# Approximate values from a learned model (not simulated directly)

With ML-r2SCAN+rVV10, we obtain for a (001) slab of CuSb2F12 (P-1, triclinic) (from the bulk band edges) a VBM depth below vacuum of 9.62 eV.
Calculations on the (001) surface of ScB5O12 (C2/m) (from the bulk band edges) with ML-HSE06 yield a VBM depth below vacuum of 8.64 eV.